Surrogate-model predictions

crystal, space group, system, functional, remark, result
sapphire (Al₂O₃), -, vacancy-Cu pair (Vac_O–Cuᵢ), surrogate HSE06 hybrid DFT, -, "E_bind (Fermi energy at the valence band edge, positive means attraction) -1.81 eV"
monoclinic HfO₂, -, B-K pair (B_Hf–Kᵢ), ML-HSE06 hybrid DFT, -, "E_bind (B_Hf′ + Kᵢ• -> (B_Hf–Kᵢ)×, positive means attraction) 1.42 eV"
4H-SiC, P63mc, P on Si's site next to interstitial Li, ML-HSE06 hybrid DFT, -, "E_bind (Fermi energy at mid-gap, positive means attraction) -0.43 eV"
ZnSe, -, "Zn-vacancy-assisted migration of Zn-site Sc, q=-1", surrogate HSE06 hybrid DFT, -, migration barrier 1.43 eV
sinoite (Si₂N₂O), -, Ca-vacancy pair (CaSi–VO), estimated HSE06 hybrid DFT, shallow levels aren't counted, E_CBM - E(+/2+) 6.11 eV
InGaZnO₄, "P2/m, no. 10", "Li-P pair (LiZn–PO), atomically ordered alloy", surrogate HSE06 hybrid DFT, -, "E_bind (Li_Zn′ + P_O••• -> (Li_Zn–P_O)••, positive means attraction) 1.97 eV"
ZnO, -, "interstitial Nb (Nbᵢ) diffusion, q=+2", ML-estimated r2SCAN meta-GGA, -, migration barrier 0.94 eV
GaN, -, F-K pair (Fᵢ–Kᵢ), ML-estimated HSE06 hybrid DFT, -, "E_bind (Fᵢ• + Kᵢ• -> (Fᵢ–Kᵢ)••, positive means attraction) -0.03 eV"
monoclinic ZrO₂, -, Hf-Mn pair (HfZr–MnZr), estimated HSE06 hybrid DFT, -, "E_bind (neutral pair from neutral constituents, positive means attraction) -0.01 eV"
low quartz (SiO₂), -, Sr-Na pair (Sr_Si–Naᵢ), estimated HSE06 hybrid DFT, -, "E_bind (Sr_Si• + Naᵢ• -> (Sr_Si–Naᵢ)••, positive means attraction) 0.26 eV"
cubic diamond (C), -, As-Be pair (As_C–Beᵢ), ML-estimated HSE06 hybrid DFT, -, "E_bind (Fermi energy at the valence band edge, positive means attraction) -1.21 eV"
AlN, -, Fe-Ge pair (FeAl–GeAl), surrogate HSE06 hybrid DFT, -, "E_bind (Fe_Al′ + Ge_Al• -> (Fe_Al–Ge_Al)×, positive means attraction) 0.62 eV"